Estimates from a network trained on simulations (not first-principles results).

the crystalline Be/amorphous ZrO₂ interface was studied in ML-r2SCAN (remark: a learned potential made the glass), where its work of separation W_sep without relaxation equals 2.2 J/m².

Within ML-r2SCAN, the crystalline BaTiN₂/amorphous ZrO₂ interface (remark: a learned potential made the glass) is found to have a work of separation W_sep without relaxation of 2.5 J/m².

Within ML-r2SCAN, the IrNi/amorphous SiO₂ interface (remark: a learned potential made the glass) is found to have a work of separation W_sep without relaxation of 0.7 J/m².

the Lu₃Zr/amorphous HfO₂ interface was studied in ML-r2SCAN (remark: a learned potential made the glass), where its work of separation W_sep without relaxation equals 4.1 J/m².

the largely disordered La₃Mg/amorphous ZrO₂ interface was studied in ML-r2SCAN (remark: a learned potential made the glass), where its work of separation W_sep without relaxation equals 4.0 J/m².

Within ML-r2SCAN, the Ga₃Cr/amorphous HfO₂ interface (remark: a learned potential made the glass) is found to have a work of separation W_sep without relaxation of 0.8 J/m².

the crystalline TaN/amorphous HfSiO₄ interface was studied in ML-r2SCAN (remark: a learned potential made the glass), where its work of separation W_sep without relaxation equals 0.7 J/m².

the Ru₃Hf/amorphous HfO₂ interface, with 7 interfacial O atoms per nm² was studied in ML-r2SCAN (remark: a learned potential made the glass), where its work of separation W_sep without relaxation equals 3.4 J/m².

Within ML-r2SCAN, largely disordered Cu3Zr on amorphous Al2O3 (remark: a learned potential made the glass) is found to have a work of separation W_sep without relaxation of 2.9 J/m².

the largely disordered AlTa/amorphous HfSiO₄ interface, with 2 interfacial O atoms per nm² was studied in ML-r2SCAN (remark: a learned potential made the glass), where its work of separation W_sep without relaxation equals 1.9 J/m².

Within ML-r2SCAN, the Au₃Mo/amorphous HfO₂ interface, with 4.5 interfacial O atoms per nm² (remark: a learned potential made the glass) is found to have a work of separation W_sep without relaxation of 2.6 J/m².

largely disordered LaPt on amorphous Al2O3 was studied in ML-r2SCAN (remark: a learned potential made the glass), where its work of separation W_sep without relaxation equals 3.0 J/m².